Estimates, from a fitted model

# ML-estimated Young's modulus [gigapascals]; ML-estimated formation energy [eV/atom]; ML-estimated Debye temperature θ_D [K]; ML-estimated bulk modulus [GPa]; ML-estimated thermal conductivity [W/(m K)]
BaFeSb | 57 -0.62 198 40.7 1.80
Ir3C [R-3c] | 383 0.00 341 352 29.3
CaGd2O7Sm2 | 166 -3.7 401 132 1.50
Dy6HgO10 | 158 -3.5 344 148 2.58
Ta0.02AlV0.98 | 188 -0.28 528 138 29.8
La0.4V0.6B2 | 394 -0.68 795 198 14.8
HfMnN | 316 -1.2 456 199 15.3
Mn4Ge7 | 145 -0.09 382 91 7.9
CoDySb | 130 -0.75 276 99 2.23
Mn0.9408V0.0392Fe2.01O4 | 149 -1.8 506 159 7.0
La0.18Sr0.82Al6 | 89 -0.19 399 66 23.2
Ti0.6V0.4C | 475 -0.8 883 254 27.3
FeGe3Nd | 122 -0.52 303 95 11.3
Ca8Cu3In4N5 | 99 -0.70 334 65 14.6
Ti0.68V0.32C | 478 -0.8 901 254 26.6
Ni4Sb7.7Sn4.3 | 105 -0.23 244 76 25.0
CrSc | 97 -0.01 356 85 22.2
C3Mn2PTa2 | 336 -0.50 491 228 13.3
molybdenum(VI) sulfide | 57 -0.64 277 35.5 7.9
Ce3InNi3 | 69 -0.44 202 65 3.26
CHfZr3 | 162 -0.50 308 121 14.7
Fe0.16Ni0.84 | 220 -0.08 452 184 108
La1.66Ni2Sn1.34 | 74 -0.62 221 75 7.1
Ta0.54Ni0.15Fe0.15Al0.16 | 239 -0.27 310 202 6.4